{"compound": "LiH₂PO₄ (lithium phosphate monobasic)", "space_group": "Pna2₁", "method": "ML-r2SCAN meta-GGA", "phonon free energy at 298 K [meV/atom]": 129}
{"compound": "Au₂PtPd₂", "space_group": "R-3m", "method": "ML-r2SCAN meta-GGA", "phonon free energy at 298 K [meV/atom]": -51}
{"compound": "ordered NaAlSe₀.₅S₁.₅", "space_group": "C2", "method": "ML-r2SCAN+rVV10", "phonon free energy at 298 K [meV/atom]": -3}
{"compound": "La₆GeSb₂S₃", "space_group": "C2/m", "method": "ML-r2SCAN+rVV10", "phonon free energy at 298 K [meV/atom]": -40}
{"compound": "BiSm₂O₄At", "space_group": "Pbcm", "method": "ML-r2SCAN meta-GGA", "phonon free energy at 298 K [meV/atom]": -2}
{"compound": "IrCoMg₆", "space_group": "Im-3", "method": "ML-r2SCAN meta-GGA", "phonon free energy at 298 K [meV/atom]": -8}
{"compound": "U₃Cs₂S₈", "space_group": "C2/m", "method": "ML-r2SCAN+rVV10", "phonon free energy at 298 K [meV/atom]": -33}
{"compound": "HfHg₃Te₂Cl₆", "space_group": "P2₁/c", "method": "ML-r2SCAN+rVV10", "phonon free energy at 298 K [meV/atom]": -58}
{"compound": "MoFeN₂", "space_group": "P6₃/mmc", "method": "ML-r2SCAN meta-GGA", "phonon free energy at 298 K [meV/atom]": 49}
{"compound": "Ca₅SrTe₆", "space_group": "P-1", "method": "ML-r2SCAN+rVV10", "phonon free energy at 298 K [meV/atom]": -47}
{"compound": "PtPdNa₄S₆", "space_group": "Im-3", "method": "ML-r2SCAN meta-GGA", "phonon free energy at 298 K [meV/atom]": -7}
{"compound": "Ag2InBS4", "space_group": "I-4", "method": "ML-r2SCAN meta-GGA", "phonon free energy at 298 K [meV/atom]": -10}
{"compound": "Ir₂₀Mn₃P₆", "space_group": "Fm-3m", "method": "ML-r2SCAN meta-GGA", "phonon free energy at 298 K [meV/atom]": -22}
{"compound": "PdNa₂S₂", "space_group": "R-3c", "method": "ML-r2SCAN+rVV10", "phonon free energy at 298 K [meV/atom]": -15}
{"compound": "Cs₂PtCl₄ (cesium tetrachloroplatinate(II))", "space_group": "P4/mmm", "method": "ML-r2SCAN+rVV10", "phonon free energy at 298 K [meV/atom]": -53}
{"compound": "stillwellite-type barium borophosphate", "method": "ML-r2SCAN meta-GGA", "phonon free energy at 298 K [meV/atom]": 74}